# A fitted model's guesses for materials that may not exist

Calculations on Tl(0001) on Ta3N5(110) (pseudobrookite structure) with ML-r2SCAN+rVV10 (remark: this method failed a lab check) yield a W_sep of 0.72 J m⁻².
Calculations on W2Te5 (P3) with ML-r2SCAN+rVV10 yield an enthalpy of formation of -0.04 eV per atom.
With ML-r2SCAN+rVV10, we obtain for P2Pt(021) surface (Cmcm) a WF of 5.31 eV.
With ML-r²SCAN, we obtain for K3O32Rb12Ta(211) surface (I-42m) (from the bulk band edges) a VBM depth below vacuum of 3.70 eV.
Calculations on amorphous N55Ta45 oxide with ML-r²SCAN (remark: a learned potential made the glass) yield a static k value of 15.6.
With ML-GGA-PBEsol, we obtain for InPd2Pt2Sb (P4mm) an enthalpy of formation of -0.45 eV per atom.
With ML-r²SCAN, we obtain for IrP2Zn(010) surface (Pca21) a WF of 4.95 eV.
With ML-r2SCAN+rVV10, we obtain for Mo(110) on top of Ta3N5(110) (pseudobrookite structure) (remark: this method failed a lab check) a W_sep of 2.71 J m⁻².
Calculations on N6O18P2S7Sr5 (C2) with ML-HSE yield an ε∞ of 2.79.
With ML-r²SCAN, we obtain for ZrOs on InAlAs2(001) an interface energy of 0.55 J m⁻².
With ML-r²SCAN, we obtain for amorphous ZnO-WO3-SiO2-GeO2 (20 mol% WO3, 15 mol% SiO2 and 8 mol% GeO2, balance ZnO) (remark: a learned potential made the glass) a static k value of 10.5.
With ML-r2SCAN with HSE06 band edges, we obtain for Fe on Ce's site in CeO2 (Fm-3m) (in the growth that favours it most) (remark: further charges may be stable) a midgap formation energy of 3.04 eV.
With ML-HSE, we obtain for Al5HN5Na3O10Ti4 (Pc) an ε∞ of 3.87.
With an ML model of a dielectric-dependent hybrid + spin-orbit coupling, we obtain for the LaAlxSc1−xO3 (x = 0.5)/SrHfO3 interface, coherently strained to (001)-oriented Ca0.5Pb0.5Zr0.5Sn0.5O3 (remark: this method failed a lab check) a conduction band offset Ec(SrHfO3) − Ec(LaAl0.5Sc0.5O3) of -0.39 eV.
Calculations on a dilute Ni solute in Ta (Im-3m) with ML-r²SCAN yield a heat of solution with respect to the pure elemental solute of 0.19 eV.
Calculations on Co8TaZr3(11-20) surface (R3m) with ML-RPBE yield an Ead of H using RPBE of -0.77 eV.